Estimates, from a fitted model

For each compound: ML-estimated bulk modulus B [GPa]; ML-estimated modulus of rigidity [GPa]; ML-estimated atomic volume Ω [Å³]; ML-estimated T_m [K]
C1 F1 Nd1 O3 105, 45.3, 12.04, 1412
SrTbGe4N7 146, 78, 13.19, 1876
Sb0.25Ta0.75N0.81O0.13 191, 82, 13.66, 1962
Au0.99Pt0.01 176, 27.7, 16.89, 1336
Cu7 Sb6 75, 33.4, 19.33, 782
FeSi(OH)6 68, 33.7, 8.06, 709
K1 Ni6 V1 124, 53, 13.60, 1351
Ga1 P3 66, 39.7, 17.86, 1039
BaSnN2 89, 40.6, 18.14, 1588
Fe1 P2 Si1 122, 81, 15.03, 1418
PtI2 21.7, 10.3, 32.3, 798
Ca2.9Dy1.1Bi3 42.8, 26.1, 31.3, 1619
Sr0.8Tl0.2O 94, 50.1, 16.62, 1948
Ca1.01Sn1.01Cu0.01Se0.784Si0.196S5 29.1, 14.2, 24.6, 903
Cs1 N1 O1 Sn1 54, 26.7, 20.9, 1214
Tm0.9Dy0.1AsO4 143, 61, 12.81, 1895